Surrogate-model predictions

Formula; Method; Remark; Result
orthorhombic Cu2SnTe3(121) grown on hexagonal V2AlC(0001); estimated r2SCAN+rVV10; -; ideal work of separation (W_sep) 2.75 J/m^2
Pm-3m Cu3Au(111) on I4/mmm NbPd3(001); estimated r2SCAN+rVV10; -; ideal work of separation (W_sep) 3.72 J/m^2
I4/mmm Y2BiO2(101) on P-3m1 TiS2(0001); estimated r2SCAN+rVV10; this method failed a lab check: work of separation; ideal work of separation (W_sep) 1.14 J/m^2
orthorhombic Rb2S3(110) grown on orthorhombic Cu2ZnSiS4(010); estimated r2SCAN+rVV10; -; ideal work of separation (W_sep) 0.47 J/m^2
Ag(111)/V-terminated A15-structured V3Si(001); estimated r2SCAN+rVV10; this method has passed no lab check, and failed one on pairs that react; separation work 2.3 J/m^2
hexagonal V2AlC(0001) grown on cubic Cu(100); estimated r2SCAN+rVV10; -; ideal work of separation (W_sep) 4.42 J/m^2
tetragonal Ba3TiS5(001) grown on tetragonal BaO2(001); estimated r2SCAN+rVV10; -; ideal work of separation (W_sep) 0.66 J/m^2
trigonal SnS2(0001) grown on tetragonal CaHBr(001); estimated r2SCAN+rVV10; -; ideal work of separation (W_sep) 0.22 J/m^2
P212121 GeF2(101) on Pnnm OsSb2(110); estimated r2SCAN+rVV10; -; ideal work of separation (W_sep) 0.34 J/m^2
Fd-3m ZnAl2O4(110) on F-43m VFeSb(110); estimated r2SCAN+rVV10; -; ideal work of separation (W_sep) 2.07 J/m^2
hexagonal Pt2Si3(0001) grown on tetragonal Ti4O5(001); estimated r2SCAN+rVV10; -; ideal work of separation (W_sep) 2.1 J/m^2
I4/mmm TiGa3(112) on Pnma LaRhO3(110); estimated r2SCAN+rVV10; this method failed a lab check: work of separation; ideal work of separation (W_sep) 2.84 J/m^2
cubic Fe3Al(111) grown on hexagonal YSF(0001); estimated r2SCAN+rVV10; this method failed a lab check: work of separation; ideal work of separation (W_sep) 1.25 J/m^2
cubic V3Ge(100) grown on rhombohedral LiRhO2(10-14); estimated r2SCAN+rVV10; this method failed a lab check: work of separation; ideal work of separation (W_sep) 3.3 J/m^2
tetragonal CuAu(110) grown on hexagonal Nb2AlC(0001); estimated r2SCAN+rVV10; -; ideal work of separation (W_sep) 4.42 J/m^2
Fddd Sc2Te3(001) on I-42d CdSnAs2(110); estimated r2SCAN+rVV10; -; ideal work of separation (W_sep) 0.94 J/m^2
I41/amd TbVO4(110) on Pmn21 Cu3AsS4(110); estimated r2SCAN+rVV10; -; ideal work of separation (W_sep) 0.45 J/m^2
Pnma Cr3C2(001) on R-3m NaTmS2(10-14); estimated r2SCAN+rVV10; this method failed a lab check: work of separation; ideal work of separation (W_sep) 1.8 J/m^2
tetragonal Ti2N(111) grown on orthorhombic Ag2SiO3(001); estimated r2SCAN+rVV10; this method failed a lab check: work of separation; ideal work of separation (W_sep) 3.44 J/m^2
Fd-3m HfW2(111) on Pm-3m VIr3(111); estimated r2SCAN+rVV10; -; ideal work of separation (W_sep) 5.95 J/m^2
monoclinic TaAs2(20-1) grown on monoclinic GdNbO4(010); estimated r2SCAN+rVV10; this method failed a lab check: work of separation; ideal work of separation (W_sep) 0.57 J/m^2
cubic InP(100) grown on tetragonal Cu2ZnSiTe4(001); estimated r2SCAN+rVV10; -; ideal work of separation (W_sep) 1.31 J/m^2
tetragonal CuInSe2(101) grown on tetragonal MgF2(110); estimated r2SCAN+rVV10; -; ideal work of separation (W_sep) 0.53 J/m^2
cubic NbRh3(100) grown on cubic ZnS(100); estimated r2SCAN+rVV10; this method failed a lab check: work of separation; ideal work of separation (W_sep) 2.71 J/m^2
tetragonal NbPd3(101) grown on tetragonal Ba4As2O(101); estimated r2SCAN+rVV10; this method failed a lab check: work of separation; ideal work of separation (W_sep) 1.75 J/m^2
rhombohedral As(0001) grown on rhombohedral PtCoO2(0001); estimated r2SCAN+rVV10; -; ideal work of separation (W_sep) 3.53 J/m^2
rhombohedral MoB2(10-14) grown on cubic VFeSb(110); estimated r2SCAN+rVV10; this method failed a lab check: work of separation; ideal work of separation (W_sep) 3.66 J/m^2
P4/nmm PbClF(001) on R-3m NaHoS2(10-14); estimated r2SCAN+rVV10; -; ideal work of separation (W_sep) 0.61 J/m^2
hexagonal VB2(10-12) grown on cubic C(111); estimated r2SCAN+rVV10; this method failed a lab check: work of separation; ideal work of separation (W_sep) 5.35 J/m^2
I4/m Ti4O5(100) on Fm-3m ThGe(100); estimated r2SCAN+rVV10; -; ideal work of separation (W_sep) 1.94 J/m^2
cubic Rh2P(111) grown on orthorhombic AuSn4(010); estimated r2SCAN+rVV10; -; ideal work of separation (W_sep) 1.86 J/m^2
rhombohedral RbDyO2(10-14) grown on cubic SrS(100); estimated r2SCAN+rVV10; -; ideal work of separation (W_sep) 0.47 J/m^2